Task: estimate the ML-r²SCAN result for Si$_{0.67}$Hf$_{0.33}$O$_2$ glass (remark: a learned potential made the glass).
Answer: total dielectric constant (electronic + ionic) 6.68

Q: What does ML-r²SCAN give for Se$_{38}$Sn$_{29}$Te$_{33}$ glass (remark: a learned potential made the glass)?
A: The total dielectric constant (electronic + ionic) is 26.7.

Task: estimate the ML-r²SCAN result for Hf$_{0.43}$Ta$_{0.39}$Ti$_{0.18}$O$_{2.195}$ glass (remark: a learned potential made the glass).
Answer: total dielectric constant (electronic + ionic) 19.9

Task: estimate the ML-r²SCAN result for Ge$_{18}$S$_{18}$Te$_{64}$ glass (remark: a learned potential made the glass).
Answer: total dielectric constant (electronic + ionic) 22.8

Task: estimate the ML-r²SCAN result for Si$_{0.58}$Ca$_{0.42}$O$_x$N$_y$ glass (N/(N+O) = 0.5) (remark: a learned potential made the glass).
Answer: total dielectric constant (electronic + ionic) 10.7

Task: estimate the ML-r²SCAN result for Zr$_{0.43}$Mg$_{0.31}$Ti$_{0.26}$O$_{1.69}$ glass (remark: a learned potential made the glass).
Answer: total dielectric constant (electronic + ionic) 21.1

Task: estimate the ML-r²SCAN result for Zr$_{0.47}$Ta$_{0.33}$La$_{0.2}$O$_{2.065}$ glass (remark: a learned potential made the glass).
Answer: total dielectric constant (electronic + ionic) 22.5

Task: estimate the ML-r²SCAN result for Si–N–H glass (53 at.% Si, 11 at.% N and 36 at.% H, 1.956 g/cm3) (remark: a learned potential made the glass).
Answer: total dielectric constant (electronic + ionic) 9.5

Q: What does ML-r²SCAN give for Al$_{0.57}$Si$_{0.23}$Ca$_{0.2}$O$_{1.515}$ glass (remark: a learned potential made the glass)?
A: The total dielectric constant (electronic + ionic) is 8.0.

Task: estimate the ML-r²SCAN result for Nb$_{0.88}$W$_{0.12}$O$_{2.56}$ glass (remark: a learned potential made the glass).
Answer: total dielectric constant (electronic + ionic) 21.4

Q: What does ML-r²SCAN give for Si$_{0.86}$Hf$_{0.14}$O$_2$ glass (remark: a learned potential made the glass)?
A: The total dielectric constant (electronic + ionic) is 4.78.

Q: What does ML-r²SCAN give for Al$_{0.73}$Lu$_{0.22}$Ta$_{0.05}$O$_{1.55}$ glass (remark: a learned potential made the glass)?
A: The total dielectric constant (electronic + ionic) is 10.4.

Task: estimate the ML-r²SCAN result for amorphous Ge29Se45Te26 (remark: a learned potential made the glass).
Answer: total dielectric constant (electronic + ionic) 12.3

Task: estimate the ML-r²SCAN result for Nb$_{0.67}$Ti$_{0.33}$O$_{2.335}$ glass (remark: a learned potential made the glass).
Answer: total dielectric constant (electronic + ionic) 26.7

Q: What does ML-r²SCAN give for Al$_{0.49}$Te$_{0.27}$Si$_{0.24}$O$_{1.755}$ glass (remark: a learned potential made the glass)?
A: The total dielectric constant (electronic + ionic) is 8.6.

Task: estimate the ML-r²SCAN result for S$_{25}$Sb$_{45}$Te$_{30}$ glass (remark: a learned potential made the glass).
Answer: total dielectric constant (electronic + ionic) 37.4